Neural-network predictions for possibly hypothetical materials (not calculations)

With ML-HSE06, we obtain for Cu$_{3}$BeTe$_{4}$ in I$\bar{4}$2m a predicted energy gap of 0.00 eV.
Calculations on amorphous Ni90Mg10 oxide with ML-r2SCAN with HSE06's shift (remark: a learned potential made the glass; this method failed a lab check) yield a predicted optical band gap (Tauc) of 3.91 eV.
With ML-r2SCAN, we obtain for a dilute solid solution of barium in Re in P6$_{3}$/mmc an enthalpy of solution from the pure element of 6.68 eV.
Calculations on I solute in Al at 450 K with ML-r2SCAN yield a free energy of solute segregation to grain boundaries of -1.81 eV.